Surrogate-model predictions

orthorhombic perovskite SrNbO3(010) deposited on bcc Cr(100) | ML-r2SCAN+rVV10 | work of separation: 3.62 J m-2